Surrogate-model predictions

| crystal | functional | remark | work of separation [J/m²] |
|---|---|---|---|
| B₁₃C₂(0001) [R-3m] deposited on Ge₂ON₂(100) [Cmc2₁] | ML-r²SCAN+rVV10 | this method failed a lab check: work of separation | 3.6 |
| HoHg(100) [Pm-3m] deposited on Bi₂Ru₂O₇(111) [Fd-3m] | ML-r²SCAN+rVV10 | - | 4.99 |
| Pnma NdScO3(100) on Fm-3m Na2Se(110) | ML-r²SCAN+rVV10 | - | 0.84 |
| Cu₃Au(111)/Ti-terminated orthorhombic perovskite-type CaTiO₃(010) stack | ML-r²SCAN+rVV10 | this method failed a lab check: a work of adhesion's change between two substrates | 0.99 |
| TiTc(100) [Pm-3m] deposited on MgTa₂O₆(100) [P4₂/mnm] | ML-r²SCAN+rVV10 | this method failed a lab check: work of separation | 1.92 |
| Ir(111)/MnP-type NiGe(111) stack | ML-r²SCAN+rVV10 | this method has passed no lab check, and failed one on pairs that react | 3.72 |
| Fm-3m Ca(100) on Pm-3m TmAu(100) | ML-r²SCAN+rVV10 | - | 2.08 |
| I4/mmm Pa(110) on Fm-3m CoSi2(110) | ML-r²SCAN+rVV10 | - | 3.97 |
| Pt(100) [Fm-3m] deposited on KInTe₂(110) [I4/mcm] | ML-r²SCAN+rVV10 | this method failed a lab check: work of separation | 2.34 |
| ScRh₃(110) [Pm-3m] deposited on InS(010) [Pnnm] | ML-r²SCAN+rVV10 | this method failed a lab check: work of separation | 2.8 |
| Ta₅Si₃(110) [I4/mcm] deposited on Sc₃InN(110) [Pm-3m] | ML-r²SCAN+rVV10 | - | 2.62 |
| Ti₂AlN(0001) [P6₃/mmc] deposited on ZnTe(100) [F-43m] | ML-r²SCAN+rVV10 | this method failed a lab check: work of separation | 2.37 |
| Fd-3m LaPt2(111) on Fm-3m YSe(100) | ML-r²SCAN+rVV10 | - | 1.55 |
| Co₂Si(100) [Pnma] deposited on RuIn₃(001) [P4₂/mnm] | ML-r²SCAN+rVV10 | this method failed a lab check: work of separation | 2.95 |
| Mo₃Ge(100) [Pm-3n] deposited on Sr₃SnO(100) [Pm-3m] | ML-r²SCAN+rVV10 | - | 2.45 |
| R-3m PdCoO2(01-12) on R-3m CuGaO2(01-12) | ML-r²SCAN+rVV10 | this method failed a lab check: work of separation | 1.03 |
| Ti(0001)/Ta-terminated 211 MAX-type Ta₂AlC(0001) stack | ML-r²SCAN+rVV10 | this method has passed no lab check, and failed one on pairs that react | 5.05 |
| C2/m Ni3Sn4(20-1) on R-3m RbHoS2(0001) | ML-r²SCAN+rVV10 | this method failed a lab check: work of separation | 0.43 |
| Al(111) [Fm-3m] deposited on Ba₃In₂O₆(001) [I4/mmm] | ML-r²SCAN+rVV10 | this method failed a lab check: work of separation | 1.47 |
| Fm-3m Pt(100) on I4/mcm Hf2Ge(211) | ML-r²SCAN+rVV10 | - | 5.65 |
| Fm-3m LaS(100) on Fm-3m Li2S(110) | ML-r²SCAN+rVV10 | this method failed a lab check: work of separation | 0.54 |
| F-43m AlAs(110) on Fm-3m CeO2(110) | ML-r²SCAN+rVV10 | - | 1.96 |
| LiPb(10-11) [R-3m] deposited on HoRh(100) [Pm-3m] | ML-r²SCAN+rVV10 | - | 2.83 |
| Ge(100) [Fd-3m] deposited on Th₂N₂Te(102) [I4/mmm] | ML-r²SCAN+rVV10 | - | 1.45 |
| MoC(10-10) [P-6m2] deposited on SrCaGe(100) [Pnma] | ML-r²SCAN+rVV10 | this method failed a lab check: work of separation | 1.43 |
| Im-3m Ta(110) on P-43n Ag3PO4(100) | ML-r²SCAN+rVV10 | this method failed a lab check: work of separation | 3.6 |
| Pnnm CrB4(100) on P-421c Pd4Se(100) | ML-r²SCAN+rVV10 | - | 4.52 |
| BN(0001) [P6₃/mmc] deposited on NaI(100) [Fm-3m] | ML-r²SCAN+rVV10 | - | 0.23 |
| Ni₃Sn₄(100) [C2/m] deposited on MnAs(10-10) [P6₃/mmc] | ML-r²SCAN+rVV10 | - | 2.07 |
| NdPt₂(110) [Fd-3m] deposited on KH(110) [Fm-3m] | ML-r²SCAN+rVV10 | this method failed a lab check: work of separation | 1.32 |
| Cu₃Au(110) [Pm-3m] deposited on TiO₂(112) [I4₁/amd] | ML-r²SCAN+rVV10 | this method failed a lab check: work of separation | 0.87 |
| P21/c Co2Al9(001) on Pnma BaCeO3(001) | ML-r²SCAN+rVV10 | this method failed a lab check: work of separation | 1.67 |